These calculated values have been blurred a little, so none is exact.

The approximate HSE06 data give the shift of the band offsets (GaAs less Ge) for Pb substituting for Ge at the interface between GaAs and the Ge(001) substrate (2D concentration of 1.55×10¹⁴ atoms per cm²) as 0.09 eV.
In approximate r²SCAN, the shift of the band offsets (Si0.5Ge0.5 less Si) associated with a substitutional Pb impurity (Ge or Si site) at the Si0.5Ge0.5-on-Si(111) interface (2D concentration of 0.65×10¹⁴ atoms per cm²) (remark: the alloy is an ordered stand-in) is 0.01 eV.
The approximate r²SCAN prediction for the shift of the band offsets (Si less Si0.75Ge0.25) of Sn substituting for Ge or Si at the Si/Si0.75Ge0.25(001) interface (2D concentration of 1.66×10¹⁴ atoms per cm²) (remark: the alloy is an ordered stand-in) is -0.01 eV.
Result for Bi in place of P at the interface of In0.5Al0.5P on In0.5Ga0.5P(001) (0.78×10¹⁴ per cm²), approximate r²SCAN level, shift of the band offsets (In0.5Al0.5P less In0.5Ga0.5P): about 0.01 eV.
For scandium incorporated on aluminum, gallium or indium sites at the interface between In0.5Al0.5As and the In0.5Ga0.5As(001) substrate (2D concentration of 1.44×10¹⁴ atoms per cm²), we find the approximate HSE06 shift of the band offsets (In0.5Al0.5As less In0.5Ga0.5As) to be about 0.0 eV.
The value we adopt for the approximate r²SCAN shift of the band offsets (In0.5Al0.5As less InP) of the Sb-for-As or Sb-for-P substitution at the heterointerface of In0.5Al0.5As on (001)-oriented InP (2D concentration of 1.43×10¹⁴ atoms per cm²) is 0.0 eV.
[approximate r²SCAN] The shift of the band offsets (AlN less GaN) for the Fe-for-Al or Fe-for-Ga substitution at the heterointerface of AlN on (0001)-oriented GaN (2D concentration of 2.85×10¹⁴ atoms per cm²) is -0.1 eV.
If approximate r²SCAN is used for boron incorporated on aluminum, gallium or indium sites at the interface between In0.5Al0.5As and the In0.5Ga0.5As(001) substrate (2D concentration of 0.72×10¹⁴ atoms per cm²), the resulting shift of the band offsets (In0.5Al0.5As less In0.5Ga0.5As) is 0.01 eV.
Approximate r²SCAN shift of the band offsets (In0.5Ga0.5P less GaAs) for the Sb-for-As or Sb-for-P substitution at the heterointerface of In0.5Ga0.5P on (001)-oriented GaAs (2D concentration of 1.56×10¹⁴ atoms per cm²): about 0.0 eV.
Going by approximate HSE06, the shift of the band offsets (In0.5Ga0.5As less InP) for In0.5Ga0.5As on InP(001) with Cl incorporated interstitially at the interface (2D concentration of 1.43×10¹⁴ atoms per cm²) (remark: a nearly equal site gives another shift) should be -0.12 eV.
Applied to the N-for-As or N-for-P substitution at the heterointerface of In0.5Ga0.5As on (001)-oriented InP (2D concentration of 0.72×10¹⁴ atoms per cm²), approximate r²SCAN gives the shift of the band offsets (In0.5Ga0.5As less InP) as 0.0 eV.
Result for the Sc-for-Al or Sc-for-Ga substitution at the heterointerface of Al0.5Ga0.5As on (001)-oriented GaAs (2D concentration of 1.56×10¹⁴ atoms per cm²), approximate r²SCAN level, shift of the band offsets (Al0.5Ga0.5As less GaAs): about 0.01 eV.
Note that the approximate HSE06 shift of the band offsets (GaP less Si) for C substituting for Si at the interface between GaP and the Si(001) substrate (2D concentration of 1.69×10¹⁴ atoms per cm²) is about 0.02 eV.
The short answer is that the approximate HSE06 shift of the band offsets (In0.5Ga0.5P less GaAs) for the Al-for-Ga or Al-for-In substitution at the heterointerface of In0.5Ga0.5P on (001)-oriented GaAs (2D concentration of 1.56×10¹⁴ atoms per cm²) is about -0.01 eV.
Modelling P in place of As at the interface of Al0.25Ga0.75As on GaAs(001) (1.56×10¹⁴ per cm²) with approximate HSE06, one finds that the shift of the band offsets (Al0.25Ga0.75As less GaAs) is about 0.0 eV.
Checked the approximate HSE06 shift of the band offsets (In0.25Ga0.75As less GaAs) for the Fe-for-Ga or Fe-for-In substitution at the heterointerface of In0.25Ga0.75As on (001)-oriented GaAs (2D concentration of 1.56×10¹⁴ atoms per cm²) and got 0.00 eV.
We report the approximate r²SCAN shift of the band offsets (In0.5Ga0.5As less InP) for the Bi-for-As or Bi-for-P substitution at the heterointerface of In0.5Ga0.5As on (001)-oriented InP (2D concentration of 1.43×10¹⁴ atoms per cm²) as about 0.01 eV.
For C substituting for Si at the interface between GaP and the Si(001) substrate (2D concentration of 0.84×10¹⁴ atoms per cm²), the shift of the band offsets (GaP less Si) expected from approximate r²SCAN is 0.01 eV.
